Estimates, from a fitted model

For each compound: ML-estimated melting point [K]; ML-estimated thermal conductivity [W m⁻¹ K⁻¹]
YV6S8 (yttrium vanadium sulfide) (R-3), 1865, 2.9
Ge2Ru, 1514, 6.1
CrCs2S4 (chromium cesium sulfide), 920, 0.9
Cs3CF4, 750, 0.58
Dy2Se3 (dysprosium selenide), 1923, 1.5
Ni3As2O2, 1178, 11
Er-Al compound ErAl12, 1059, 44
K2Cd3PdI6Cl6, 592, 0.52